Estimates for ideal, clean interfaces

compound	theory	remark	work of separation [J/m^2]
Zr₂Si(001) covered by ThRh₃(100)	ML-estimated r²SCAN+rVV10	-	5.8
ScN(100) covered by ThRh₃(100)	ML-estimated r²SCAN+rVV10	this method failed a lab check: work of separation	2.63
PtF₄(010) covered by TlF(001)	ML-estimated r²SCAN+rVV10	-	0.67
Mo₂N(001) covered by PdSi(101)	ML-estimated r²SCAN+rVV10	-	2.62
P63/mmc Re(10-11) on I4/mmm Bi2O2Se(112)	ML-estimated r²SCAN+rVV10	this method failed a lab check: work of separation	2.25
Au(110) covered by TiSi₂(021) (Cmcm)	ML-estimated r²SCAN+rVV10	-	2.63
RbSmO₂(101̄4) covered by Mo(111)	ML-estimated r²SCAN+rVV10	this method failed a lab check: work of separation	1.48
VTc(111) covered by Ag(111)	ML-estimated r²SCAN+rVV10	-	2.73
Na(110) covered by MnPt(001)	ML-estimated r²SCAN+rVV10	-	1.75
RuP₂(101) covered by Pd(100)	ML-estimated r²SCAN+rVV10	this method failed a lab check: work of separation	3.43
Fd-3m Pd13Te3(111) on P63/mmc AuSn(0001)	ML-estimated r²SCAN+rVV10	-	2.86
TcP₃(100) covered by K₃Bi(101̄0)	ML-estimated r²SCAN+rVV10	-	0.68
InGaN₂(100) [wurtzite (11-20)] covered by LiCl(100)	ML-estimated r²SCAN+rVV10	-	0.6
NiAs(101̄1) covered by ZrTe₃(101̄)	ML-estimated r²SCAN+rVV10	-	1.32
NiSb(101̄0) covered by TiSi₂(111) (Fddd)	ML-estimated r²SCAN+rVV10	-	1.77
BaAg₂(011) covered by Ta₂N(0001)	ML-estimated r²SCAN+rVV10	-	2.19
I4/mmm VNi3(001) on R-3c Ga2O3(10-11)	ML-estimated r²SCAN+rVV10	this method failed a lab check: work of separation	3.1
Pt(001) on a Ti-terminated CaTiO₃(010) substrate	ML-estimated r²SCAN+rVV10	this method failed a lab check: a work of adhesion's change between two substrates	1.38
rhombohedral InSe(0001) covered by KHoS₂(0001)	ML-estimated r²SCAN+rVV10	-	0.23
Ir(001) on a C-terminated Ti₃AlC(111) substrate	ML-estimated r²SCAN+rVV10	this method has passed no lab check, and failed one on pairs that react	5.69
Co₂B(101) covered by MoP(101̄0)	ML-estimated r²SCAN+rVV10	-	3.75
P4/mmm TiAl(110) on R-3m TlBiS2(10-11)	ML-estimated r²SCAN+rVV10	this method failed a lab check: work of separation	1.72
Cmcm NiB(110) on Pm-3m ScAl3(100)	ML-estimated r²SCAN+rVV10	-	3.8
BeO(101̄0) covered by BPO₄(100)	ML-estimated r²SCAN+rVV10	-	0.44